Estimates, from a fitted model

For each compound: ML-estimated room-temperature thermal conductivity [W m⁻¹ K⁻¹]; ML-estimated bulk modulus B [GPa]; ML-estimated volume per atom [Å³]; ML-estimated Young modulus [GPa]
rubidium silver iodide (RbAg$_{2}$I$_{3}$), 0.164 11 37.7 13.6
gadolinium iridium antimonide (GdIrSb), 6.0 120 21.6 136
Hg$_{2}$O$_{4}$Te, 1.14 38 16.95 34.4
Na$_{2}$ZrSO$_{6}$, 2.41 79 12.60 105
GdYErLuSi$_{4}$O$_{14}$, 3.13 160 12.89 165
GaSiSe$_{3}$, 2.20 38 23.8 46.9
Sb$_{0.84}$Ir$_{0.828}$SeI$_{0.072}$, 4.88 130 20.5 169
palladium bromide (PdBr$_{4}$), 1.69 15 28.5 18.8